Neural-network predictions (not first-principles results):

Ba3Al3N5(1 0 -1) surface (P-1) | ML-r²SCAN+rVV10 | ionization energy 1.82 eV
glassy B–Y–O–N (22.4 at.% B, 19.9 at.% Y, 46.2 at.% O and 11.5 at.% N) | ML-r2SCAN meta-GGA (remark: a learned potential made the glass) | static dielectric constant 12.3
Sr10H13AgSe2S2 (P-1) | ML-r²SCAN+rVV10 | mean electron effective mass 0.92 m_e
BaY5CuSi12O8 (P2/c) | ML-r2SCAN meta-GGA | static dielectric constant 17.8
Mg3SnS3O11 (P-1) | ML-r2SCAN meta-GGA (remark: without LO-TO splitting) | highest zone-center phonon frequency 1091 cm-1
interface between CuZn(110) and β-YF3-type YF3(111) | ML-r²SCAN+rVV10 (remark: this method failed a lab check) | work of separation 0.49 J/m²
MgCoV2O7 (Cc) | ML-r²SCAN+U | bulk modulus 97 GPa
amorphous SiO2/HfO2 with an oxide layer of 50% Lu and 50% Sr | ML-r2SCAN meta-GGA (remark: a learned potential made the glass; this method failed a lab check; the HfO2 is largely crystalline) | threshold shift -0.751 V
BiZrSbO6(10-12) surface (P-31c) | ML-r2SCAN meta-GGA | surface energy 0.81 J/m2
amorphous Zr87Sc13 oxide | ML-r²SCAN with HSE06's shift (remark: a learned potential made the glass; this method failed a lab check) | predicted Tauc gap 5.10 eV
SbIrS2(0001) surface (R-3m) | ML-r²SCAN+rVV10 | surface energy 0.51 J/m2
amorphous As31Se62S7 | ML-r²SCAN+rVV10 (remark: a learned potential made the glass) | density 4.24 g/cm³
YAlO3/SrZrO3 heterojunction, coherently strained to (001)-oriented KNb0.75Sb0.25O3 | an ML model of a dielectric-dependent hybrid + SOC (remark: this method failed a lab check) | hole barrier from the first layer into the second 0.37 eV
amorphous Si69Al24Sr7 oxide | ML-r2SCAN meta-GGA (remark: a learned potential made the glass) | static dielectric constant 5.15
CaZrO3 (Pnma) | ML-PBE0 | static dielectric constant 36.9
a-ZrO2 covered by MgNi | ML-r2SCAN meta-GGA (remark: a learned potential made the glass) | unrelaxed work of separation 2.06 J/m²
MgSe0.5S0.5/Sn0.03125Si0.96875 heterojunction, coherently strained to (001)-oriented InP0.6875Sb0.3125 | ML-HSE06 + SOC (remark: this method failed a lab check) | electron barrier from the first layer into the second -1.12 eV
GaSb0.25As0.75/Ga0.25In0.75P heterojunction, coherently strained to (001)-oriented In0.4375Ga0.5625P | ML-HSE06 + SOC (remark: this method failed a lab check) | electron barrier from the first layer into the second -0.08 eV
BaHgNiF6 (P-31c) | ML-r²SCAN+U | mean electron effective mass 0.72 m_e
Sc3GaN(1 1 1) surface (Pm-3m) | ML-RPBE | adsorption energy of H by RPBE -1.08 eV
interface between Ni(001) and Ti-terminated 312 MAX-type Ti3SiC2(0001) | ML-r²SCAN+rVV10 (remark: this method failed a lab check) | work of separation 5.47 J/m²
amorphous Si88Nb12 oxynitride with 35% N | ML-r²SCAN+rVV10 (remark: a learned potential made the glass) | density 2.94 g/cm³
glassy Si–Sc–Sr–O (18.4 at.% Si, 13.1 at.% Sc, 6 at.% Sr and 62.5 at.% O) | ML-r2SCAN meta-GGA (remark: a learned potential made the glass) | formation energy -3.27 eV/atom
Mg2ZnN2 (Ibca), N-on-Mg antisite (NMg) | ML-HSE06 hybrid DFT (remark: further charges may be stable) | transition level above valence band (0/-1) 1.53 eV